ML-DFT (r2SCAN) gives Sm₃CuGeS₇ (P6₃) a direction-averaged coefficient of linear thermal expansion (CLTE) at 300 K of 11 ppm/K.

ML-r2SCAN, quasi-harmonic to first order gives LaCo6Pd6 (C2/m) a direction-averaged linear expansion coefficient αL(300 K) computed with the r2SCAN functional of 13 ppm/K.

ML-r2SCAN, quasi-harmonic to first order gives CaTaTi₅C₄N₂ (F4̄3m) a direction-averaged linear expansion coefficient αL(300 K) computed with the r2SCAN functional of 7 ppm/K.

ML-r2SCAN, quasi-harmonic to first order gives CaTa2HgPoGe (P4/nmm) a direction-averaged linear expansion coefficient αL(300 K) computed with the r2SCAN functional of 14 ppm/K.

ML-r2SCAN, quasi-harmonic to first order gives Ca₅Mg₂Tl₆In₉Sn₃ (I4mm) a direction-averaged linear expansion coefficient αL(300 K) computed with the r2SCAN functional of 22 ppm/K.

ML-r2SCAN, quasi-harmonic to first order gives LiInSnSe₄ (I4̄) a direction-averaged linear expansion coefficient αL(300 K) computed with the r2SCAN functional of 11 ppm/K.

ML-r2SCAN, quasi-harmonic to first order gives W₄Re (I4/m) a direction-averaged linear expansion coefficient αL(300 K) computed with the r2SCAN functional of 5 ppm/K.

ML-r2SCAN, quasi-harmonic to first order predicts that beryllium orthosilicate (I4̄2d) has a direction-averaged linear expansion coefficient αL(300 K) computed with the r2SCAN functional of 4 ppm/K.